Sr2ZnGeN (P21/m), (101) face by ML-r2SCAN meta-GGA => surface formation energy 0.67 J/m2
Li7TaO6 (P-1), Li migration by the vacancy mechanism, charge: 3, path: the easiest by ML-HSE06 on a learned potential's paths => migration energy barrier 0.46 eV
BaZnN (P4/nmm), neutral N vacancy, N-rich by ML-r2SCAN meta-GGA => formation energy 0.98 eV
La4Ni5Si4O22 (C2/m) by ML-r2SCAN+U => estimated E_gap 0.33 eV
Mg2Rh5GaB2 (P4/mbm), single Ga ↔ Mg site swap, charge: 0 by ML-r2SCAN meta-GGA => site-exchange energy for two neighboring atoms 1.57 eV
Co(0001) on Sn-ended Zr2SnC(0001) (211 MAX structure) by ML-r2SCAN+rVV10 (remark: this method failed a lab check) => interface separation energy 3.08 J/m2
Ta2NbVZn2 (R3m) by ML-r2SCAN meta-GGA => compression modulus 170 GPa
cubic TaC (100)/rhombohedral BaGeF6 (10-10) interface by ML-r2SCAN+rVV10 with HSE06 band edges (remark: this method failed a lab check) => barrier height Φ_Bn 1.14 eV
Nb3W on amorphous SiO2 by ML-r2SCAN meta-GGA (remark: a learned potential made the glass; this method failed a lab check) => effective work function of the metal on the dielectric 3.95 eV
BaScCuO2(BO3) (P4bm) by ML-r2SCAN meta-GGA => electron effective mass m* 1.12 m₀
CuAl5 (Cmcm) by ML-r2SCAN meta-GGA => E_form -0.01 eV atom⁻¹
Ta2NbGa5Sn10Pd3 (R3) by ML-r2SCAN meta-GGA => room-temperature resistivity 77 micro-ohm cm
Ag2SiO3 (Cc), (10-1) face by ML-r2SCAN meta-GGA => surface formation energy 0.65 J/m2
YCuS2 (P21/c) by ML-HSE06 hybrid DFT => estimated E_gap 2.22 eV
Ge18H24N2O4Pd (P-1) by ML-HSE06 hybrid DFT => estimated E_gap 2.06 eV
ZrRh5P (P4/mmm) by ML-r2SCAN meta-GGA => E_form -0.76 eV atom⁻¹
Hf (P63/mmc), (10-12) face by ML-RPBE => DFT-RPBE CO adsorption energy -3.08 eV
GaAsP (P content 37.5%)/In0.25Al0.5625Ga0.1875As0.4375Sb0.5625 interface on a (001) InP substrate by ML-HSE06+SOC (remark: this method failed a lab check) => E_c(second layer) - E_c(first layer) 0.58 eV
amorphous Se-Ga-Sb (30 at.% Ga and 6 at.% Sb, balance Se) by ML-r2SCAN+rVV10 (remark: a learned potential made the glass) => modulus of elasticity in tension 28.2 GPa
InGaAs (In content 87.5%)/AlPSb (Sb content 68.75%) interface on a (001) GaSb substrate by ML-HSE06+SOC (remark: this method failed a lab check) => E_c(second layer) - E_c(first layer) 1.00 eV
O in Ti at 650 K by ML-r2SCAN meta-GGA => Gibbs energy of GB segregation -0.08 eV
ZnTaNbO6 (Pbcn), (010) surface by ML-r2SCAN meta-GGA => ΔE_OH* (r2SCAN) 1.86 eV
amorphous germanium aluminum oxide (Al/(Ge+Al) = 0.41) by ML-r2SCAN meta-GGA (remark: a learned potential made the glass) => estimated bandgap with tail states 3.64 eV
ZnCdS (Zn content 68.75%)/HgZnSe (Hg content 31.25%) interface on a (001) GaAs substrate by ML-HSE06+SOC (remark: this method failed a lab check) => E_c(second layer) - E_c(first layer) -0.62 eV